Estimated by a model fitted to DFT

## beta-Ga2O3 (C2/m), In_Ga-Ta_Ga pair
estimated HSE06 results
binding energy (positive if they attract) (In_Ga(0) + Ta_Ga(0) → In_Ga–Ta_Ga(0)): 0.07 eV

## diamond-cubic Ge (Fd-3m), C replacing a Ge atom paired with Sb at a Ge site
surrogate HSE06 results
remark: shallow levels aren't counted
0/-1 level, VBM-referenced: 0.67 eV